HfGeVO6 in P42nm was studied in ML-r2SCAN+U and HSE06, where its ε_s equals 37.4. Ag2SnSiS4 in Pmn21 was studied in ML-r2SCAN and HSE06, where its ε_s equals 15.6. Within ML-r2SCAN+U and HSE06, Pb4Ni2CrTaS3O20 in P-1, No. 2 is found to have an ε_s of 20.0. In6TaSi3SbO13 in P-1, No. 2 was studied in ML-r²SCAN, where its ε_s equals 24.2.